{"formula": "YRh2 on CdZnTe2(001)", "xc": "ML-r2SCAN with HSE06 band edges", "remark": "this method failed a lab check", "Schottky barrier height for electrons [eV]": 0.4}
{"formula": "Al5As3S3", "sg": "Pmm2", "xc": "ML-r²SCAN", "isotopically pure average lattice thermal conductivity at 300 K (r2SCAN, BTE) [W/mK]": 22}